Estimates from a network trained on simulations for possibly hypothetical materials.

[ML-r²SCAN+rVV10] Hf(0001)/GaInN2(010) (Pmc21) [wurtzite (10-10)] stack (remark: this method failed a lab check): interfacial work of separation = 3.93 J/m^2
[ML-r²SCAN+rVV10] GaP(100)/Ba3V2O8(01-15) stack (remark: this method failed a lab check): interfacial work of separation = 0.94 J/m^2